YZnAu2F11 (P2/m, #10), T = 300 K
functional: ML-r2SCAN
lattice thermal diffusivity α_L: 0.67 mm²/s

TeLa2Pd3 (Fmmm, #69)
functional: ML-r2SCAN+rVV10
magnetization M: 0.000 μB per atom